However they are worded, all statements below give machine-learned estimates of the named method's results, not calculations or measurements. Some random noise has been added.

Method: estimated r2SCAN; property: solute segregation energy (energy with the dopant at its preferred interface site less that with it in the semiconductor); structure: an extra S atom between lattice sites at the plane of contact between amorphous Al0.6Nd0.4O1.5 and Si(001) (remark: an idealized interface; a learned potential made the glass); value: about -3.0 eV.
The estimated r2SCAN value of the interfacial segregation energy for Ga on Si(001) with the Zr_i defect at the interface (remark: an idealized interface) is about -2.55 eV.
At the estimated r2SCAN level, the interfacial dopant segregation energy for an interface between RhBi (relaxed from COD 9008914) and Si(001) containing Sb at a site normally held by Si (remark: an idealized interface) is -1.1 eV.
The estimated r2SCAN functional places the best-site segregation energy for substitutional Sn at the junction of Y and Si(110) (remark: an idealized interface) at -0.35 eV.
For substitutional Pd on the Ge site in the first coordination shell of the Si vacancy in SiGe, ordered as zinc blende (the real alloy is random) (remark: all defects neutral), the pair binding energy at the estimated HSE06 level of theory is 1.6 eV.
The estimated HSE06 value of the pair binding energy (neutral charge states, negative if unbound) for a pair of adjacent defects in monolayer MoTe2 comprising an extra W atom on the monolayer and the F adatom is 0.90 eV.
Going by estimated r2SCAN, the work of separation after relaxation for MgO(001) (rock salt structure) coated with Cr(110), with 2.5 atoms/nm² of H at the boundary (remark: not checked against measurements) should be 1.0 J/m².
The estimated HSE06 data give the pairing energy (isolated neutral defects minus neutral pair, positive if bound) for the first-neighbour pair formed by a single F atom replacing N and a single F interstitial in wurtzite GaN as 4.6 eV.
Entry for the SrSi/Si(110) heterointerface hosting the Sc_i defect (remark: an idealized interface): estimated r2SCAN interface segregation energy (referenced to the dopant inside the semiconductor, negative if the best interface site attracts it) = -1.1 eV.
In this work, the defect-pair binding energy (all species neutral, positive for attraction) for Cd at a site normally held by Mo directly beside an adsorbed Mn atom in monolayer MoSe2 at the estimated HSE06 level is 2.3 eV.
The relaxed film-substrate work of separation for a layer of TiN(001) on a substrate of HfO2(111) (baddeleyite structure) with 8.2e14 N atoms per square centimetre sandwiched between them (remark: not checked against measurements), according to estimated r2SCAN, is 0.02 J/m2.
Based on estimated HSE06, the pairwise binding energy for a single F interstitial and an extra Ag atom between lattice sites on neighbouring sites in silicon (remark: all defects neutral) is estimated at 0.89 eV.
For reference, the estimated HSE06 neutral binding energy (referenced to the two isolated neutral defects, positive if pairing is favoured) for the 1NN complex of the Pt interstitial with interstitial Zr in SiO2 (P3221) is about 3.8 eV.
Using estimated r2SCAN, we find that the interface segregation energy for Sn on the Si sublattice at the interface of Re on Si(111) (remark: an idealized interface) is 0.1 eV.
For a system consisting of Nb on the Ga sublattice in the first coordination shell of the Ga vacancy in GaN, the estimated HSE06 binding energy (energy released when two neutral defects form a neutral pair) is 4.1 eV.
Here the relaxed separation work for an interface holding 8.2 atoms/nm² of Si between Cu(111) and HfO2(111) (baddeleyite structure) (remark: not checked against measurements) is given by estimated r2SCAN as 0.4 J/m2.
